The (100) surface plane of InSnAs (space group Imm2, orthorhombic) was studied in ML-r2SCAN+rVV10, where its specific surface energy equals 0.60 J/m2.